# Approximate values from a learned model for materials that may not exist (not calculations)

ML-r2SCAN meta-GGA gives UNbAu [P21/m] a shear modulus of 38.0 GPa.
ML-HSE06 hybrid DFT gives Pb₃AsTeS [P2₁/m, #11] an estimated electronic band gap of 0.00 eV.
ML-r2SCAN meta-GGA gives Hf₀.₄₄Ti₀.₃₃Nb₀.₂₃Ox glass (remark: a learned potential made the glass) a total dielectric constant (electronic + ionic) of 22.8.
ML-r2SCAN meta-GGA gives PbBiO₂Br [Cmcm, #63] (remark: without LO-TO splitting) a highest Γ-point phonon frequency of 519 cm-1.
ML-r2SCAN meta-GGA gives Ta₂InB [R-3m, #166] an estimated electronic band gap of 0.00 eV.
ML-r2SCAN+rVV10 with HSE06 band edges gives BiOBr monolayer on a RuAl(110) electrode (remark: this method failed a lab check) a Schottky barrier Φn of -0.44 eV.
an ML model of the study of a defect (r2SCAN+rVV10, against HSE06's band edges) gives nickel incorporated on the germanium sublattice in GeSCl₂ [Pnna, #52] (remark: further charges may be stable) a defect formation energy for a midgap Fermi level, minimized over the allowed atomic chemical potentials of 1.92 eV.
ML-HSE06 hybrid DFT gives K₃LiIrO₄ [C2/c, #15] an optical dielectric constant of 3.23.
ML-r2SCAN+rVV10 gives FeCo(110) deposited on CuGaS₂(110), lattice match 2 (remark: this method failed a lab check) a W_sep of 2.00 J m-2.
ML-r2SCAN+rVV10 with HSE06 band edges gives Y₂MoO₆(100) covered by BaNiO₃(10-10), lattice match 2 a ΔEv (film relative to the substrate) of -0.47 eV.
ML-r2SCAN meta-GGA predicts that Ge–As–Se glass (39 at.% Ge, 16 at.% As and 45 at.% Se) (remark: a learned potential made the glass) has a total dielectric constant (electronic + ionic) of 15.7.
ML-r2SCAN+rVV10 with HSE06 band edges gives Au₂O₃(010) with a Zr(0001) overlayer (remark: this method failed a lab check) a Schottky barrier Φn of 1.15 eV.
ML-r2SCAN meta-GGA gives a-SiO₂/(Sn,W)Ox/a-HfO₂ (Sn:W = 75:25 in the interlayer) (remark: a learned potential made the glass; this method failed a lab check; the HfO2 is largely crystalline) a Vth shift of -0.129 V.
ML-r2SCAN+rVV10 predicts that CaOsI₃Cl₃ [P2₁, #4] has an electron effective mass m* of 9.0 m0.
ML-r2SCAN meta-GGA predicts that La₃Hf₂Al₃O₁₃ [P-1, #2] (remark: without LO-TO splitting) has a highest Γ-point phonon frequency of 807 cm-1.
ML-r2SCAN meta-GGA predicts that Mg₃Nb₂O₈ [C2/m, #12] (at T = 300 K) has a lattice thermal conductivity without isotope scattering of 11.0 W/mK.
ML-r2SCAN meta-GGA gives the (010) surface of Hf6Cd6Ni3SnO22 [P-1] (from the bulk band edges) an E_vac − E_VBM of 4.36 eV.
ML-r2SCAN+U gives LiCo₂IO₆ [R3, #146] a hole effective mass mp* of 9.1 m0.
ML-optB86b-vdW gives Pt₂SeO₂ [P2₁2₁2, #18] a formation enthalpy of -0.48 eV atom⁻¹.
ML-HSE06+SOC gives MgS/GaAs0.5P0.5 on GaAs(001) (remark: this method failed a lab check) a ΔEv (first layer relative to the second layer) of -2.28 eV.
ML-r2SCAN meta-GGA predicts that Ir₂TiGe [Fm-3m, #225] has a room-temperature resistivity of 86 μΩ cm.
ML-r2SCAN+rVV10 predicts that ZrW₂(110) deposited on SnTe(100) (remark: this method failed a lab check) has a W_sep of 2.94 J m-2.
ML-r2SCAN+rVV10 gives SrLaCuSe2Te [Cmcm] a hole effective mass mp* of 0.95 m0.
ML-r2SCAN+U and HSE06 predicts that CsTa₂O₂(AsO₄)(As₂O₇) [P2/c, #13] has a static εr of 11.6.